Calculated results with some random noise added

## MgO [Fm-3m], complex of a vacancy on the magnesium site and the oxygen vacancy
approximate HSE06 results
0/-1 thermodynamic level below the CBM: 2.71 eV

## beta-Si3N4, vacancy left by a missing Si atom adjacent to a single N vacancy
approximate HSE06 results
distance of the 0/-1 level below the conduction band: 5.02 eV

## 2H-WSe2, one Mo atom in place of a host W atom paired with a vacancy on the Se sublattice at nearest-neighbour distance
approximate HSE06 results
transition level below conduction band (0/-1): 0.56 eV

## Si-I, Pt_Si-F_i pair
approximate HSE06 results
E_C − ε(+1/0): 0.42 eV

## germanium, vacancy on the Ge site
approximate HSE06 results
distance of the 0/-1 level below the conduction band: 0.26 eV

## 4H-SiC [P63mc], Ge_Si-Mg_Si pair
approximate HSE06 results
transition level below conduction band (0/-1): 2.19 eV

## c-In2O3, substitutional fluorine on the oxygen sublattice next to nitrogen on the oxygen site
approximate HSE06 results
remark: F_O–N_O(+5) may not be converged
distance of the +5/+4 level below the conduction band: 1.83 eV

## α-quartz SiO2 [P3221], vacancy on the Si sublattice as a nearest neighbour of one Zr atom in place of a host Si atom
approximate HSE06 results
remark: Zr_Si–v_Si(-2) can rearrange into a lower defect; Zr_Si–v_Si(-2) may not be converged; Zr_Si–v_Si can rearrange into a lower defect
CBM-referenced depth of ε(-1/-2): 2.02 eV

## α-Al2O3 [R-3c], nearest-neighbor pair of substitutional Hf on the Al sublattice and C replacing an Al atom
approximate HSE06 results
remark: C_Al–Hf_Al(-2) has rearranged away from the named sites; C_Al–Hf_Al(-3) has rearranged away from the named sites; the host may rearrange around C_Al–Hf_Al(-3)
-2/-3 transition level relative to the CBM (downward): 1.71 eV

## 2H-MoS2 [P63/mmc], missing Mo atom beside a N_S substitution
approximate HSE06 results
remark: the host may rearrange around N_S–v_Mo(-2); the host may rearrange around N_S–v_Mo(-3); N_S–v_Mo(-3) may not be converged; N_S–v_Mo can rearrange into a lower defect
-2/-3 transition level relative to the CBM (downward): 0.55 eV

## cubic BAs [F-43m], As on B's site
approximate HSE06 results
energy of the +1/0 transition below the conduction band bottom: 0.75 eV

## rhombohedral LaAlO3, nearest-neighbour pair of substitutional Ca on the La site and one Ca atom in place of a host La atom
approximate HSE06 results
energy of the 0/-1 transition below the conduction band bottom: 5.16 eV

## monoclinic HfO2, Sr on Hf's site next to Ta on Hf's site
approximate HSE06 results
remark: the host may rearrange around Sr_Hf–Ta_Hf(+2); the host may rearrange around Sr_Hf–Ta_Hf(+1)
transition level below conduction band (+2/+1): 5.14 eV

## wurtzite AlN, Be_Al-V_N pair
approximate HSE06 results
energy of the +2/+1 transition below the conduction band bottom: 4.57 eV

## rutile TiO2, H interstitial directly beside a single Nb atom replacing Ti
approximate HSE06 results
remark: sensitive to the host's soft mode
transition level below conduction band (+2/0): 0.06 eV

## hafnon (HfSiO4), P substituting for Si beside B in place of one Si atom
approximate HSE06 results
ε(+1/0) measured down from the conduction band edge: 6.2 eV